Approximate values from a learned model (not calculations)

HfZr on silica was studied in ML-r2SCAN (remark: a learned potential made the glass; this method failed a lab check), where its metal gate effective work function equals 3.69 eV.
Within ML-r2SCAN, a (133) slab of ScIrIn4 in Cmcm is found to have a surface formation energy of 0.91 J/m2.
Ba4La8InSi8Sn5 in Pmc21 was studied in ML-r2SCAN, where its plasma frequency ωp equals 1.56 eV.
Within ML-r2SCAN, Ag and Sc on each other's sites in AgScS2 in R-3m (charge: 0) is found to have an E_f (close antisite pair) of 2.36 eV.